# Surrogate-model predictions (not calculations)

* ScNb(PO4)2(SO4) (Cc): ML-r²SCAN average speed of sound 3.9 km/s
* Ba$_2$InCrS$_5$ (Cmc2$_1$): ML-r2SCAN+rVV10 average speed of sound 2.6 km/s
* NbIrGe (Amm2): ML-r²SCAN average speed of sound 3.2 km/s
* Mg$_7$Cu$_3$ (C2/m): ML-r²SCAN average speed of sound 3.3 km/s